Q: What does ML-PBEsol give for La3Ni2Cu3 [Cmcm]?
A: The phonon-limited resistivity at 300 K is 82 μΩ cm.

Q: What does ML-r²SCAN+rVV10 give for an orthorhombic Cr3C(001)/TiO2(101) [P4_2/mnm] stack, lattice match 2 (remark: this method failed a lab check)?
A: The work of separation is 3.22 J/m².

Task: estimate the ML-HSE06 result for the (110) surface of LiMg4V3O12 [I-42d] (from the bulk band edges).
Answer: ionization energy 8.95 eV

Q: What does ML-r2SCAN give for MgPdCuSn [Pm-3n]?
A: The plasma frequency is 6.82 eV.